Estimates, from a fitted model

# ML-estimated band-gap energy [electron volts]
CsErHgSe3: 2.47
Li4.36Al0.64SO6: 7.33
SbTeIr: 0.64
Cs2Cd2Ge2N8O13: 3.43
SmScS3: 1.98
NaCe2CuSe4: 1.63
Tl0.87In0.8Sn0.13Se2: 1.74
La4PBr0.5Cl0.5O8: 5.34
YGaSeO2: 2.63
CdZn4O4S: 2.62
SrCdO3: 3.03
Si7Sb3N4: 1.49
LaV2BiO8 (I41/amd): 2.61
Sr2YAg5S6: 1.99
SnS1.94O0.06: 2.19
Cu2GeSe2.1S0.9: 1.13
TaZn2AgS4: 2.37
HfS1.71Te0.29: 1.09
CuC2H4O6: 3.44
Tc0.99Cl0.01O2: 0.51
KZn4Ga5S12: 3.20
Bi1.47Sb0.53Te0.5Se2.5: 0.29
LaLi0.03Ag0.97HgSe3: 1.61
ZnTe2: 1.11
Zn0.06Na0.94I: 5.31
Nd2Ga4SnBi2O14: 3.35
Ba3MgNb0.1Ta1.9O9: 4.15
Na2ZrS5: 2.25
Fe0.026Ge0.969Mo0.0043W0.0008O2: 4.27
Cs3Sb2Br8.29I0.71: 2.39
Ca2AsBrO4: 4.93
PbSe0.1S0.9: 0.45